Rough figures, taken from calculations and perturbed at random

## ZnGaInO4 (space group #10), In-site Sn adjacent to the Zn vacancy, an ordered alloy
approximate HSE06 results
remark: the host may rearrange around Sn_In–v_Zn(+1); Sn_In–v_Zn can rearrange into a lower defect; the host may rearrange around v_Zn(0)
Eb ((Sn_In–V_Zn) (q = +1) from Sn_In (q = +1) + V_Zn (q = 0), positive if bound): 0.34 eV